## a-Si0.61B0.39O0.722N0.722
ML-r2SCAN+rVV10 results
remark: a learned potential made the glass
Young's modulus: 120 GPa

## Mo6Ir2Pd [P21/c, No. 14], Ir and Mo on each other's sites, charge: 0
ML-DFT-r2SCAN results
energy to exchange two nearby atoms: 0.48 eV